Cs2AlP3O10 (P21/c) by ML-r²SCAN => energy of formation -2.6 eV/atom
tetragonal Ag2BeGeSe4 (I-42m, #121) by ML-HSE06 => energy of formation -0.4 eV/atom